ML estimates for known or invented materials (not simulated directly).

SrTiO3 (110) (Pm-3m)/SrSe (100) (Fm-3m) heterointerface | ML-r2SCAN+rVV10 with HSE06 band edges | valence band offset (film relative to the substrate): -2.01 eV
CaIn2P2 (10-12) (P6_3/mmc)/Sr2V2O7 (100) (P-1) heterointerface | ML-r2SCAN+rVV10 with HSE06 band edges | valence band offset (film relative to the substrate): 4.33 eV
BeF2 (10-10) (P3_121)/Sm2O2Te (103) (I4/mmm) heterointerface | ML-r2SCAN+rVV10 with HSE06 band edges (remark: 4f levels left out) | valence band offset (film relative to the substrate): -6.42 eV
MgSe2 (110) (Pa-3)/Cu2SnS3 (010) (Cc) heterointerface | ML-r2SCAN+rVV10 with HSE06 band edges | valence band offset (film relative to the substrate): -0.67 eV
BN (110) (F-43m)/6H SiC (0001)B heterointerface | ML-r2SCAN+rVV10 with HSE06 band edges | valence band offset (film relative to the substrate): -0.93 eV
Fm-3m SrS(100) on Immm Rb2PtS2(011) | ML-r2SCAN+rVV10 with HSE06 band edges | valence band offset (film relative to the substrate): -1.07 eV
MoTe2 (0001) (P6_3/mmc)/BaTiO3 (110) (P4mm) heterointerface | ML-r2SCAN+rVV10 with HSE06 band edges | valence band offset (film relative to the substrate): 1.92 eV
SrZn2As2 (0001) (P-3m1)/Hf2N2S (0001) (P-3m1) heterointerface | ML-r2SCAN+rVV10 with HSE06 band edges | valence band offset (film relative to the substrate): 1.18 eV